This document contains no calculations or measurements, only machine-learned estimates of what each named method would give. Some random noise has been added.

At the ML-r2SCAN+rVV10 level, the interfacial work of separation (both surfaces relaxed, impurity retained by the one that binds it more strongly) for Au(111) bonded to rock salt-type NbN(001) with an amount of Mn equivalent to 0.81 ML in between (remark: this method has passed no lab check, and failed one on pairs that react) is 3.8 J/m2.
If ML-r2SCAN+rVV10 is used for Pt(001) on rutile-type RuO2(101) with 7.5e14 atoms/cm² of Zr trapped beneath the film (remark: this method has passed no lab check, and failed one on pairs that react), the resulting relaxed separation energy per unit area is 2.88 J/m2.
The predicted segregation energy (best interface site versus semiconductor bulk, negative values favour pile-up) for the TaCr2/Si(111) interface with H at an interstitial site (remark: an idealized interface), using ML-r2SCAN, is -1.26 eV.
Entry for the Pd_i defect in the interfacial region of amorphous Si0.9Ge0.1O2/Si(001) (remark: an idealized interface; a learned potential made the glass): ML-r2SCAN segregation energy (best interface site versus semiconductor bulk, negative values favour pile-up) = -0.9 eV.
Going by ML-r2SCAN, the relaxed separation work (lower of the values for leaving the impurity on the film or on the substrate) for an interface holding Al impurities at 1.1e15 cm⁻² between Ir(001) and ZrO2-ended cubic perovskite-type BaZrO3(001) (remark: not checked against measurements) should be 1.1 J/m².
The ML-r2SCAN prediction for the segregation energy (minimum dopant energy over interface sites minus its energy within the semiconductor) of Te at a site normally held by Si at the buried interface of WN-covered Si(110) (remark: an idealized interface) is -1.08 eV.
Method: ML-r2SCAN+rVV10; property: interfacial work of separation (both surfaces relaxed, impurity retained by the one that binds it more strongly); structure: Al(001) on rock salt-type HfC(110) with 4.4e14 atoms/cm² of B where the two meet (remark: this method has passed no lab check, and failed one on pairs that react); value: 2.7 J/m2.
Density functional theory with ML-r2SCAN puts the segregation energy (minimum dopant energy over interface sites minus its energy within the semiconductor) for a substitutional Ga atom at the interface of Si(001) with an overlayer of LaZn4 (remark: an idealized interface) at about -1.2 eV.
Entry for Mg at a site normally held by Si at the interface of Si(111) with an overlayer of NiGa (CsCl type) (remark: an idealized interface): ML-r2SCAN bulk-to-interface transfer energy (dopant energy at the best interface site minus that in the semiconductor) = about -2.2 eV.
For the segregation energy of one Pt atom in an interstitial position at the interface that Si(111) forms with Mo (bcc) (remark: an idealized interface), ML-r2SCAN yields about -2.7 eV.
Going by ML-HSE06, the binding energy (cost of moving the two defects far apart, all species neutral) for 4H-SiC containing an interstitial Mo atom and an interstitial S atom as nearest neighbours should be 3.4 eV.
The ML-HSE06 data give the complex binding energy (sum of the two neutral formation energies minus that of the neutral pair) for Si on the O sublattice and an interstitial Pt atom in adjacent positions in the rutile TiO2 lattice as 3.4 eV.
For reference, the ML-r2SCAN+rVV10 relaxed adhesion energy (work per area to split the interface, minimized over which surface keeps the impurity) for the Re(0001)/TiC(110) (rock salt structure) boundary decorated with 1/4 ML of B (remark: this method has passed no lab check, and failed one on pairs that react) is about 4.40 J/m2.
For the NiAl(110)/Hf-ended SrHfO3(101) (orthorhombic perovskite structure) boundary decorated with N at 10.5 atoms per nm² (remark: this method failed a lab check: a work of adhesion's change between two substrates), the relaxed work of separation (impurity left on the energetically preferred surface) expected from ML-r2SCAN+rVV10 is about 1.91 J/m².
